We used a machine-learned model to estimate what the named method would give for every value below; these are not calculations or measurements. Some random noise has been added.

Using ML-DFT (r2SCAN), we find that the energy of segregation (dopant at the optimal interface site minus dopant in the semiconductor) for the Al/Si(110) heterointerface hosting a single fluorine interstitial (remark: an idealized interface) is -1.9 eV.
Within the ML-DFT (r2SCAN) approximation, the interfacial dopant segregation energy for the FeB₄/SiGe(001) interface with the lithium interstitial (remark: an idealized interface) takes the value about -0.39 eV.
This section concerns the vanadium interstitial at the interface of Si(111) with an overlayer of Gd₅Si₃ (relaxed from COD 1533596) (remark: an idealized interface), whose segregation energy (negative when the best interface site is more stable than a site inside the semiconductor) in ML-DFT (r2SCAN) is -1.8 eV.
ML-DFT (r2SCAN) predicts the best-site segregation energy for a substitutional aluminum atom at the junction of Er₅Si₃ (Mn5Si3 type) and Ge(111) (remark: an idealized interface) to be -0.8 eV.
In the ML-DFT (r2SCAN) description of an interface between ScGa₂ (relaxed from COD 1523235) and Si(001) containing an extra sodium atom between lattice sites (remark: an idealized interface), the segregation energy is 0.07 eV.
The ML-DFT (r2SCAN) number for the solute segregation energy (energy with the dopant at its preferred interface site less that with it in the semiconductor) of a single tungsten interstitial at the Re/Si(110) interface (remark: an idealized interface) is about -2.5 eV.
With ML-DFT (r2SCAN), the segregation energy per atom (most stable interface position minus a position inside the semiconductor) for interstitial hydrogen sitting between the ReSi (relaxed from COD 4124670) film and the Si(111) surface (remark: an idealized interface) is about -1.5 eV.
